This document contains no calculations or measurements, only machine-learned estimates of what each named method would give. Some random noise has been added.

With surrogate r2SCAN, the film-substrate work of separation (including relaxation, with the impurity remaining on the surface where it is more stable) for an overlayer of Sn(100) on rhenium diboride-type ReB2(11-20) with 8.9 atoms of N per square nanometre at the buried interface (remark: not checked against measurements) is 1.14 J/m2.
Turning to an extra Pd atom between lattice sites at the buried interface of YCu2 (relaxed from COD 2310298)-covered SiGe(001) (remark: an idealized interface), the surrogate r2SCAN solute segregation energy (energy with the dopant at its preferred interface site less that with it in the semiconductor) amounts to -2.51 eV.
Using surrogate HSE06, we find that the defect-pair binding energy (all species neutral, positive for attraction) for the Nb_Al substitutional defect and a single Ni interstitial in adjacent positions in the Al2O3 (R-3c) lattice is 1.4 eV.
Going by surrogate HSE06, the pair binding strength (energy by which the neutral pair lies below its separate neutral constituents) for Hf at an interstitial site as a nearest neighbour of the vanadium interstitial in Al2O3 (R-3c) should be about 0.73 eV.
Entry for SiGe, ordered as zinc blende (the real alloy is random) containing Ru at a site normally held by Ge and substitutional Sr on the Ge site as nearest neighbours: surrogate HSE06 binding energy (cost of moving the two defects far apart, all species neutral) = 1.1 eV.
The surrogate r2SCAN+rVV10 prediction for the relaxed work of adhesion of Tl(0001) deposited over N at a coverage of 1.21 ML on TiC(001) (rock salt structure) (remark: this method has passed no lab check, and failed one on pairs that react) is about 0.7 J/m2.
Turning to substitutional Bi on the Si site at the interface of YAu (relaxed from COD 1510318) on Si(110) (remark: an idealized interface), the surrogate r2SCAN bulk-to-interface transfer energy (dopant energy at the best interface site minus that in the semiconductor) amounts to -1.7 eV.
Within surrogate HSE06, the neutral-state binding energy for a vacant Cd site as a nearest neighbour of an interstitial Au atom in CdTe comes to 2.1 eV.
Within the surrogate HSE06 approximation, the binding energy (cost of moving the two defects far apart, all species neutral) for germanium with substitutional C on the Ge site sitting right next to one Nb atom in an interstitial position takes the value 1.50 eV.
For the defect-defect binding energy of Ge (Fd-3m) containing substitutional Zn and the La_Ge substitutional defect as nearest neighbours (remark: all defects neutral), surrogate HSE06 yields about 1.4 eV.
The value we adopt for the surrogate HSE06 neutral binding energy (referenced to the two isolated neutral defects, positive if pairing is favoured) of Ni substituting for Si as a nearest neighbour of the Ni interstitial in Si is 1.6 eV.
